Surrogate-model predictions

We ran surrogate r²SCAN+rVV10 on cubic PbS(100) covered by monoclinic As₂Se₃(010) and found that its work of separation is 0.33 J/m².
When cubic GaN(110) covered by orthorhombic BaPd(010) is calculated with surrogate r²SCAN+rVV10 (remark: this method failed a lab check: work of separation), the work of separation is 1.5 J/m².